# Estimates from a network trained on simulations for materials that may not exist (not simulated directly)

Crystal  Symmetry  Theory  Stiffness matrix element C13 [GPa]
Ti13Zn5Pd4Rh10  #71  ML-r²SCAN  137
Ca2Ir4AlGe3  P-4m2  ML-r²SCAN  123